These calculated values have been blurred a little, so none is exact.

In this work, the transition level (0/2-) above E_v for the boron–copper complex (B_Si–Cu_i) in α-quartz SiO2 (P3_221, no. 154) (remark: the host may rearrange around B_Si–Cu_i(-2)) at the approximate HSE06 level is about 6.2 eV.
We report the approximate PBE0 acceptor level (0/-) above E_v for B on Si's site next to Si on Hf's site in HfSiO4 (I41/amd) as about 1.7 eV.
The approximate HSE06 result for the binding energy for neutral defects (positive means attraction) of the barium–fluorine complex (Ba_Hf–F_i) in monoclinic HfO2 (remark: Ba_Hf–F_i can rearrange into a lower defect; the host may rearrange around Ba_Hf(0); the host may rearrange around F_i(0); F_i can rearrange into a lower defect) is 1.2 eV.
The acceptor level (0/-) above E_v obtained with approximate HSE06 for the nitrogen–vacancy complex (N_O–V_O) in HfZrO4 (Pc, no. 7, an ordered alloy) (remark: a level of N_O–v_O may be missing) is 3.94 eV.
For the aluminum–hydrogen complex (Al_Hf–H_i) in HfZrO4 (Pc, no. 7, an ordered alloy), the binding energy for (Al_Hf–H_i)• formed from Al_Hf× + H_i• (positive means attraction) expected from approximate r²SCAN is about -0.08 eV.
[approximate PBE0] The binding energy for (N_O–W_Hf)′ formed from N_O′ + W_Hf× (positive means attraction) for the nitrogen–tungsten complex (N_O–W_Hf) in HfZrO4 (Pc, no. 7, an ordered alloy) (remark: a level of N_O–W_Hf may be missing) is 0.13 eV.
The entry for Ca on Zr's site next to Ge on Zr's site in monoclinic ZrO2 (P21/c) (remark: the host may rearrange around Ca_Zr–Ge_Zr(0)) records the approximate HSE06 metastable acceptor level (0/-) above E_v as 1.73 eV.
For the unrelaxed work of adhesion of a Cr electrode on a-Al2O3 (remark: a learned potential made the glass), approximate r²SCAN yields about 2.73 J/m².
For the hole barrier from β-Ga2O3 into β-Al1.5In0.5O3 of the β-Ga2O3/β-Al1.5In0.5O3 interface, coherently strained to (−201)-oriented β-Al1.5In0.5O3 (remark: this method failed a lab check: barrier for holes), approximate dielectric-dependent hybrid + spin-orbit coupling yields -0.01 eV.
Within approximate r²SCAN+rVV10 with HSE06 band edges, the hole barrier from SnS2 into PbBi2Te4 for a PbBi2Te4/SnS2 van der Waals heterostructure (remark: this method failed a lab check: barrier for holes) comes to about -1.26 eV.
In the case of Si on Ga's site next to a vacancy of N in wurtzite GaN (P63mc), the metastable triple donor level (3+/2+) above E_v from approximate HSE06 is about 0.42 eV.
Within approximate r²SCAN (VASP, relaxed, cells: 2), the electron injection barrier shift for P in a void of the film (site 1, with 1 Ti, 2 Ge and 4 Si as neighbours) at a contact of amorphous Ti0.50(Si,Ge)0.50 on Si0.5Ge0.5, sample 14 comes to about -0.13 eV.
The approximate HSE06 functional places the double donor level (2+/+) above E_v for Si on Ga's site next to a vacancy of Ga in beta-Ga2O3 (C2/m) (remark: Si_Ga–v_Ga(+2) can rearrange into a lower defect; the host may rearrange around Si_Ga–v_Ga(+2); the host may rearrange around Si_Ga–v_Ga(+1); Si_Ga–v_Ga can rearrange into a lower defect) at 0.23 eV.
Within approximate r²SCAN, the E_mig for 3D diffusion for migration of the Ni_Ta–V_Ta pair in bcc Ta comes to 1.38 eV.
Within the approximate HSE06 approximation, the binding energy for (Al_B–N_B)•• formed from Al_B× + N_B•• (positive means attraction) for the aluminum–nitrogen complex (Al_B–N_B) in h-BN (P6_3/mmc, no. 194) (remark: N_B(+2) may not be converged) takes the value 1.14 eV.
The value we adopt for the approximate r²SCAN+rVV10 rigid work of separation of single-layer HfSe2 in contact with Os (10-10) is 1.3 J/m².
Approximate r²SCAN puts the E(solute at interface) − E(solute in bulk Si0.5Ge0.5) for the Si0.5Ge0.5/Si(110) interface containing H interstitials (1.19×10¹⁴ per cm²) (remark: the alloy is an ordered stand-in) at about -0.04 eV.
We report the approximate HSE06 E(solute at interface) − E(solute in bulk In0.5Al0.5As) for substitutional Sb on the As site at the In0.5Al0.5As/In0.5Ga0.5As(001) interface (1.44×10¹⁴ per cm²) as about -0.08 eV.
